Approximate values from a learned model for real and hypothetical materials (not first-principles results)

ML-r2SCAN+rVV10 run on K3Rb6Sn2BiS10 (P21) finished: estimated band gap = 2.7 eV
ML-r²SCAN run on Al3ZnCo4Ge2W4 (210) (P-1) finished: work function = 4.6 eV
ML-RPBE run on YZrN2 (R-3m), (10-14) surface finished: adsorption energy of H by RPBE = 0.1 eV
ML-r²SCAN run on Sn4Li2O (Fd-3m) (remark: without LO-TO splitting) finished: top optical phonon = 439 cm-1